Estimated by a model fitted to DFT

Formula, Theory, Remark, Interfacial work of separation [J/m^2]
TiSi2 (021) (Cmcm)/orthorhombic Nb3B4 (001) interface, ML-predicted r²SCAN+rVV10, -, 3.93
cubic CsBr (100)/monoclinic BaBiO3 (10-1) interface, ML-predicted r²SCAN+rVV10, -, 0.49
trigonal TiTe2 (0001)/anti-ThCr2Si2-type La2BiO2 (103) interface, ML-predicted r²SCAN+rVV10, -, 0.68
Pbcn AlTaO4(010) on Fm-3m NaF(100), ML-predicted r²SCAN+rVV10, -, 1.02
orthorhombic perovskite-type NaTaO3 (010)–Ni (111) interface, ML-predicted r²SCAN+rVV10, this method failed a lab check: a work of adhesion's change between two substrates, 0.8
hexagonal Pd2Si (10-10)/hcp Er (10-11) interface, ML-predicted r²SCAN+rVV10, -, 3.76
trigonal Sc2C (0001)/orthorhombic ScSi (010) interface, ML-predicted r²SCAN+rVV10, -, 1.9
monoclinic Pt3Si (10-1)/hexagonal NbAu2 (11-20) interface, ML-predicted r²SCAN+rVV10, -, 3.44